Machine-learning estimates, not calculations

Task: estimate the estimated DFT-r2SCAN result for migration of the P interstitial in yttrium(III) oxide in Ia-3, cubic (bixbyite, q=+5).
Answer: migration barrier 2.79 eV

Q: What does ML-DFT-r2SCAN give for O migration by the vacancy mechanism in GaAs in F-43m (zinc-blende, on As's site, paired with a vacancy of As, charge +2)?
A: The migration barrier is 2.48 eV.